These notes report only estimates from a machine-learned model of what the named methods would give, not calculations or measurements. Some random noise has been added.

For Ru at the Ce position complexed with the O vacancy in fluorite CeO₂, the binding energy (positive if they attract) (between neutral defects) expected from ML-HSE06 is 0.51 eV.
Question: For the W(110)/tungsten carbide-type TaN(10-10) stack with F impurities at 1.3e15 cm⁻² between the layers (remark: not checked against measurements), what is the work of separation after relaxation in ML-r2SCAN? Answer: about 0.10 J/m^2.
When the Cu_i defect at the buried interface of LaGe (relaxed from COD 7222537)-covered Si(110) (remark: an idealized interface) is treated with ML-r2SCAN, the segregation energy (negative when the best interface site is more stable than a site inside the semiconductor) is about -1.5 eV.
Going by ML-r²SCAN+rVV10, the interfacial work of separation (both surfaces relaxed, impurity retained by the one that binds it more strongly) for Sn(100) bonded to C54-type TiSi2(001) with H at 6.0 atoms per nm² in between (remark: this method has passed no lab check, and failed one on pairs that react) should be 1.3 J/m^2.
For the interface between Bi(0001) and TiSi(210) containing H impurities at 6.2e14 cm⁻² (remark: not checked against measurements), ML-r2SCAN gives the relaxed work of separation (cost per unit area of detaching the film, with the impurity on the more favourable face) as 0.3 J/m^2.
Property: defect-defect binding energy; system: the nearest-neighbour configuration of one Bi atom in place of a host Mo atom and a single Pt adatom in single-layer MoTe2 (remark: all defects neutral); ML-HSE06 value: 2.39 eV.
In the case of the Cu_i–Cl_i pair in 3C-carborundum, the association energy (isolated defects minus complex) for neutral pair from neutral constituents from ML-HSE06 is 1.5 eV.
For the TaC/Si(001) interface with an extra Pt atom between lattice sites (remark: an idealized interface), ML-r2SCAN gives the dopant segregation energy (positive if the dopant prefers the semiconductor interior to every interface site) as about -2.5 eV.
The ML-r2SCAN value of the segregation energy per atom (most stable interface position minus a position inside the semiconductor) for an extra Zr atom between lattice sites at the Cr3Si/SiGe(001) interface (remark: an idealized interface) is about -2.19 eV.
